Output of a DFT surrogate for known or invented materials (not calculations).

1. Zr5Ge3(0001) contact on hexagonal MoTe2(0001): ML-r2SCAN+rVV10 with HSE06 band edges (remark: this method failed a lab check) Schottky barrier to the conduction band 0.4 eV